ML estimates for known or invented materials (not first-principles results)

Cd2P (P4/nmm)
functional: ML-PBEsol + SOC
ρ(300 K): 33.5 μΩ·cm

ferric sulfate (P21/c)
functional: ML-r2SCAN+U and HSE06
static dielectric constant ε0: 8.9

SrZnGa2S5 (Pna21)
functional: ML-HSE06
predicted energy band gap: 3.58 eV

a-Al30.7Zr10.2O44.3N14.8
functional: ML-r2SCAN+rVV10
remark: a learned potential made the glass
Young modulus: 163 GPa

Cd4ZrO6 (R-3c), O vacancy diffusion, ion charge: -2, path: the easiest
functional: ML-r2SCAN on a learned potential's paths
migration barrier: 0.70 eV

a-Al32.9Y11.3Sr4.9O10.7N40.3
functional: ML-r2SCAN+rVV10
remark: a learned potential made the glass
formation energy: -1.83 eV/atom

Hf3Fe2ZrSn3 (P-62m)
functional: ML-r2SCAN
shear modulus G: 64 GPa

Ta3Cd (P4/nmm)
functional: ML-r2SCAN
shear modulus G: 49.0 GPa